Approximate values: calculated results with some random noise added.

For the n-type Schottky barrier for Co on top of GaN(000-1) (remark: this method failed its lab check), the approximate r2SCAN with HSE06 band edges value is 0.92 eV.
For the pairing energy ((Cd$_{Ga}$-Sn$_{Ga}$)$^{0}$ from Cd$_{Ga}^{-}$ + Sn$_{Ga}^{+}$, isolated defects minus complex) for the cadmium-tin pair (CdGa–SnGa) in alpha-GaN, the approximate r2SCAN meta-GGA value is about 0.3 eV.
With approximate r2SCAN with HSE06 band edges, the p-type Schottky barrier for the crystalline OsRu–a-HfO$_{2}$ interface, interfacial oxygen 4.5 nm⁻² (remark: a learned potential made the glass; doubtful) is 2.7 eV.
Modelling WTeS on WS2 (remark: this method failed a lab check: barrier for holes) with approximate r2SCAN+rVV10 with HSE06 band edges, one finds that the valence band offset of WS$_{2}$ with respect to WTeS is 0.4 eV.
Result for the oxygen-oxygen pair (O$_{i}$–O$_{i}$) in bixbyite In$_{2}$O$_{3}$ (Ia-3, cubic), approximate HSE06 hybrid DFT level, pairing energy (neutral pair from neutral constituents, isolated defects minus complex): about 0.06 eV.
Approximate r2SCAN+rVV10 | the orthorhombic IrGe(011)/orthorhombic Rh$_{2}$O$_{3}$(010) interface (remark: this method failed a lab check: work of separation) | work per unit area to separate the interface into two free surfaces | about 2.80 J/m2
Within approximate HSE06 + SOC, the conduction band offset of In$_{0.5}$Al$_{0.5}$As$_{0.5625}$P$_{0.4375}$ with respect to InP for InP/In0.5Al0.5As0.5625P0.4375 on InP(001) comes to about 0.3 eV.
At the approximate r2SCAN meta-GGA level, the migration barrier within the (0 0 1) plane for germanium diffusing interstitially in 4H-SiC (q = 0) is 1.76 eV.
The approximate r2SCAN+rVV10 with HSE06 band edges number for the n-type Schottky barrier of monolayer PdSe2 on Au(111) (remark: this method failed a lab check: a barrier's change between two contacts, against spectra) is about 0.73 eV.
Approximate HSE06 hybrid DFT puts the pairing energy (neutral pair from neutral constituents, isolated defects minus complex) for F on C's site next to Ti on Si's site in 4H-SiC (P63mc) at about 2.0 eV.
Going by approximate HSE06 hybrid DFT, the pairing energy (neutral pair from neutral constituents, isolated defects minus complex) for the vacancy-hydrogen pair (V$_{Si}$–H$_{i}$) in beta-Si$_{3}$N$_{4}$ (P6$_{3}$/m, hexagonal) (remark: the host may rearrange around v_Si–H_i(0); v_Si can rearrange into a lower defect) should be about 5.24 eV.
As for N in place of Ge or Si at the interface of Ge on Si0.25Ge0.75(001) (0.79×10¹⁴ per cm²) (remark: another sort of site lies lower; the alloy is an ordered stand-in), the dopant energy at the interface relative to that in bulk Si$_{0.25}$Ge$_{0.75}$ with approximate r2SCAN meta-GGA comes out at about 0.0 eV.
Modelling the magnesium-silicon pair (MgGa–SiGa) in zincblende GaAs (F-43m, cubic) with approximate r2SCAN meta-GGA, one finds that the ΔE relative to the closest pair (lowest found, q = 0, d = 5.67 Å) is about 0.3 eV.
Within the approximate r2SCAN meta-GGA approximation, the ΔE relative to the closest pair (lowest found, q = -3, d = 4.94 Å) for the calcium-nitrogen pair (CaZr–NO) in monoclinic ZrO$_{2}$ takes the value about -0.43 eV.
In the case of oxygen diffusing interstitially in zincblende GaSb (q = 0), the migration barrier in all three dimensions from approximate r2SCAN meta-GGA is about 1.52 eV.
